## In$_x$Ga$_{1-x}$As (x = 0.875)/GaAs$_{1-x}$Sb$_x$ (x = 0.4375) heterojunction, pseudomorphic on AlP(001)
ML-HSE06 with spin–orbit coupling results
remark: this method failed a lab check
conduction band step from In$_{0.875}$Ga$_{0.125}$As to GaAs$_{0.5625}$Sb$_{0.4375}$: 0.6 eV

## Si$_{1-x}$Ge$_x$ (x = 0.75)/Si$_{1-x}$Sn$_x$ (x = 0.09375) heterojunction, pseudomorphic on Ge(001)
ML-HSE06 with spin–orbit coupling results
remark: this method failed a lab check
conduction band step from Si$_{0.25}$Ge$_{0.75}$ to Si$_{0.90625}$Sn$_{0.09375}$: -0.5 eV

## Si$_{0.15625}$Ge$_{0.71875}$Sn$_{0.125}$/Si$_{0.46875}$Ge$_{0.4375}$Sn$_{0.09375}$ heterojunction, pseudomorphic on Ge(001)
ML-HSE06 with spin–orbit coupling results
remark: this method failed a lab check
conduction band step from Si$_{0.15625}$Ge$_{0.71875}$Sn$_{0.125}$ to Si$_{0.46875}$Ge$_{0.4375}$Sn$_{0.09375}$: -0.2 eV

## In$_x$Ga$_{1-x}$As (x = 0.6875)/In$_{0.1875}$Al$_{0.8125}$As$_{0.375}$Sb$_{0.625}$ heterojunction, pseudomorphic on GaAs(001)
ML-HSE06 with spin–orbit coupling results
remark: this method failed a lab check
conduction band step from In$_{0.6875}$Ga$_{0.3125}$As to In$_{0.1875}$Al$_{0.8125}$As$_{0.375}$Sb$_{0.625}$: 0.6 eV

## In0.75Ga0.25As/InSb on InP(110)
ML-HSE06 with spin–orbit coupling results
remark: this method failed a lab check
conduction band step from In$_{0.75}$Ga$_{0.25}$As to InSb: 0.4 eV

## In0.375Ga0.625As0.375P0.625/InP on InP(001)
ML-HSE06 with spin–orbit coupling results
remark: this method failed a lab check
conduction band step from In$_{0.375}$Ga$_{0.625}$As$_{0.375}$P$_{0.625}$ to InP: 0.0 eV

## Al$_{0.0625}$Ga$_{0.9375}$As$_{0.4375}$Sb$_{0.5625}$/MgS$_{1-x}$Se$_x$ (x = 0.6875) heterojunction, pseudomorphic on GaSb(110)
ML-HSE06 with spin–orbit coupling results
remark: this method failed a lab check
conduction band step from Al$_{0.0625}$Ga$_{0.9375}$As$_{0.4375}$Sb$_{0.5625}$ to MgS$_{0.3125}$Se$_{0.6875}$: 0.6 eV

## Ge/Al$_x$Ga$_{1-x}$As (x = 0.0625) heterojunction, pseudomorphic on GaP(001)
ML-HSE06 with spin–orbit coupling results
remark: this method failed a lab check
conduction band step from Ge to Al$_{0.0625}$Ga$_{0.9375}$As: 0.1 eV